# Machine-learning estimates for real and hypothetical materials

With ML-r²SCAN+rVV10 with HSE06 band edges, we obtain for Sb (0001) bonded to ZrO2 (101) (tetragonal zirconia structure) an n-type barrier height of 1.9 eV.
With ML-r²SCAN+rVV10 with HSE06 band edges, we obtain for RuAl (110) bonded to PbO (001) (litharge structure) an n-type barrier height of 0.7 eV.
With ML-r²SCAN+rVV10 with HSE06 band edges, we obtain for Ni (111) bonded to MgAl2O4 (001) (spinel structure) an n-type barrier height of 3.3 eV.
Calculations on Au(001) on Bi2O3(010) (bismite structure) with ML-r²SCAN+rVV10 with HSE06 band edges yield an n-type barrier height of 1.7 eV.